Estimates from a network trained on simulations for known or invented materials.

compound, symmetry, theory, valence-band density-of-states effective mass [m_e]
GdGe2KO6, "C2/c, no. 15", ML-r²SCAN, 6.0